These calculated values have been blurred a little, so none is exact

At the approximate HSE06 level, a Mg_Hf-V_O pair in monoclinic HfO2 in P2_1/c shows a pairing energy (energy released on pairing) for (Mg_Hf-V_O)′′ formed from Mg_Hf′′ + V_O^× of -0.18 eV.

At the approximate HSE06 level, an In_Ga-Li_Ga pair in GaN (gallium nitride) shows a pairing energy (energy released on pairing) for (In_Ga-Li_Ga)^× formed from In_Ga^× + Li_Ga^× of -0.2 eV.

At the approximate HSE06 level, a La_Zr-F_i pair in monoclinic ZrO2 (remark: F_i can rearrange into a lower defect) shows a pairing energy (energy released on pairing) for (La_Zr-F_i)′′ formed from La_Zr′ + F_i′ of 0.42 eV.

According to approximate HSE06, a F_O-F_O pair in sapphire (Al2O3) has a pairing energy (energy released on pairing) for Fermi energy at the conduction band edge of 0.95 eV.